Surrogate-model predictions

At the ML-estimated r2SCAN+rVV10 level, Pm-3m SrHg(100) on P21/c Ca3WO6(010) (remark: this method failed a lab check: work of separation) shows a work of separation of 1.41 J/m².

At the ML-estimated r2SCAN+rVV10 level, Fddd InOF(101) on C2/m BaBiO3(010) shows a work of separation of 1.49 J/m².